Estimates from a network trained on simulations:

W2K3Na3O6F6 in No. 148, point defect Mn_W
functional: ML-HSE06
remark: further charges may be stable
(+/0) charge transition level above the VBM: 0.95 eV

BaZrN2 (barium zirconium nitride) in No. 129, point defect Ho_Ba
functional: ML-r2SCAN with HSE06 band edges
remark: further charges may be stable; 4f levels left out
(+/0) charge transition level above the VBM: 2.12 eV

PbNa6C2S6 in No. 1, point defect Na_i
functional: ML-r2SCAN with HSE06 band edges
remark: further charges may be stable
(+/0) charge transition level above the VBM: 2.47 eV

HgCdS2 (mercury cadmium sulfide) in No. 31, point defect H_S
functional: ML-HSE06
remark: further charges may be stable
(+/0) charge transition level above the VBM: 1.19 eV